Predictions of a model fitted to DFT for materials that may not exist.

With ML-r2SCAN meta-GGA, we obtain for Zn₃C (space group Pmma) a predicted band gap of 0.0 eV.